| Compound | Symmetry | System | Method | Remark | Result |
|---|---|---|---|---|---|
| interface of CdS with Hg0.125Zn0.5Mg0.375Se, strained to InP (001) | - | - | ML-HSE06+SOC | this method failed a lab check | hole barrier from the first layer into the second -0.43 eV |
| amorphous Ge0.43As0.26Se0.31 | - | - | ML-r²SCAN+rVV10 | a learned potential made the glass | Young's modulus 37.4 GPa |
| LaMg2(100) on MgO(100) | - | - | ML-r²SCAN+rVV10 with HSE06 band edges | this method failed a lab check | electron barrier 2.28 eV |
| Cs3Bi7Se12 | Immm | Se and Cs on each other's sites, charge: 0 | ML-r²SCAN+rVV10 | - | energy to exchange two nearby atoms 2.73 eV |
| Sb2Te2O7 | C2/m, No. 12 | - | ML-r²SCAN+rVV10 | - | formation energy -1.18 eV per atom |
| Sc2InBrCl2F6 | Amm2, No. 38 | at 300 kelvin | ML-r2SCAN | - | isotopically pure lattice thermal conductivity 2.45 W/(m K) |
| AgRuO(PO4) | Pnna, No. 52 | - | ML-HSE06 | - | predicted band gap 1.90 eV |
| SrMn3Nb4O12 | Im-3, No. 204 | (310) surface | ML-r2SCAN | - | surface energy 1.28 J/m² |